Estimates for ideal, clean interfaces

Compound & Theory & Remark & Work of separation [J/m²] \\
\hline
Ac (110) (Fm$\bar{3}$m) on Hf$_{3}$AlN (001) (Cmcm) & estimated r2SCAN+rVV10 & - & 2.19 \\
VH$_{2}$ (111) (Fm$\bar{3}$m) on LaMg (110) (Pm$\bar{3}$m) & estimated r2SCAN+rVV10 & - & 1.96 \\
ZnSiN$_{2}$ (010) (Pna2$_{1}$) on Zn$_{2}$PN$_{3}$ (100) (Cmc2$_{1}$) & estimated r2SCAN+rVV10 & - & 3.7 \\
LiZn (100) (Fd$\bar{3}$m) on PtS$_{2}$ (0001) (P$\bar{3}$m1) & estimated r2SCAN+rVV10 & this method failed a lab check: work of separation & 1.09 \\
NiMnSb (100) (F$\bar{4}$3m) on HfSe$_{3}$ (001) (P2$_{1}$/m) & estimated r2SCAN+rVV10 & this method failed a lab check: work of separation & 1.38 \\
TiSi$_{2}$ (021) (Cmcm) on Co$_{2}$MnGe (100) (Fm$\bar{3}$m) & estimated r2SCAN+rVV10 & - & 4.33 \\
C2/m CoGe(110) on P42/mnm TaO2(110) & estimated r2SCAN+rVV10 & - & 1.73 \\
YP (100) (Fm$\bar{3}$m) on Co$_{2}$B (101) (I4/mcm) & estimated r2SCAN+rVV10 & - & 2.57 \\
Ba (110)/olivine-type BeAl$_{2}$O$_{4}$ (101) & estimated r2SCAN+rVV10 & this method failed a lab check: a work of adhesion's change between two substrates & 1.23 \\
Fm-3m Pt(110) on P42/mnm Ti2N(110) & estimated r2SCAN+rVV10 & - & 6.75 \\
Nb$_{3}$B$_{4}$ (001) (Immm) on NiSb$_{2}$ (010) (Pnnm) & estimated r2SCAN+rVV10 & - & 2.71 \\
WC (11$\bar{2}$0) (P$\bar{6}$m2) on BiOF (001) (P4/nmm) & estimated r2SCAN+rVV10 & this method failed a lab check: work of separation & 1.04 \\
LaSb (100) (Fm$\bar{3}$m) on ZnF$_{2}$ (100) (P4$_{2}$/mnm) & estimated r2SCAN+rVV10 & this method failed a lab check: work of separation & 1.16 \\
AlF$_{3}$ (0001) (R$\bar{3}$c) on TeO$_{3}$ (0001) (R$\bar{3}$c) & estimated r2SCAN+rVV10 & - & 1.91 \\
P4/mbm V3B2(110) on Fd-3m Mg2GeO4(110) & estimated r2SCAN+rVV10 & this method failed a lab check: work of separation & 3.57 \\
Fe(110) on Mo-ended SrMoO3(001) (cubic perovskite structure) & estimated r2SCAN+rVV10 & this method has passed no lab check, and failed one on pairs that react & 2.85 \\
Ti$_{5}$Se$_{4}$ (110) (I4/m) on MoGe$_{2}$ (100) (Pnma) & estimated r2SCAN+rVV10 & - & 1.21 \\
P63/mmc Cr2AlC(0001) on P63/mmc Nb4AlC3(0001) & estimated r2SCAN+rVV10 & - & 5.33 \\
Pbam Ru5Si3(100) on Im-3m V(110) & estimated r2SCAN+rVV10 & - & 5.64 \\
Li (110) (Im$\bar{3}$m) on NiSb (10$\bar{1}$0) (P6$_{3}$/mmc) & estimated r2SCAN+rVV10 & - & 1.94 \\
BP (100) (F$\bar{4}$3m) on AgInO$_{2}$ (01$\bar{1}$2) (R$\bar{3}$m) & estimated r2SCAN+rVV10 & - & 2.01 \\
P4/nmm ZrSiS(001) on R-3m NaYS2(10-14) & estimated r2SCAN+rVV10 & this method failed a lab check: work of separation & 0.39 \\
Pd (111)/TiSi-terminated Mn5Si3-type Ti$_{5}$Si$_{3}$ (0001) & estimated r2SCAN+rVV10 & this method has passed no lab check, and failed one on pairs that react & 4.61 \\
LaH$_{2}$ (111) (Fm$\bar{3}$m) on Ta$_{2}$N (0001) (P$\bar{3}$1m) & estimated r2SCAN+rVV10 & - & 2.49 \\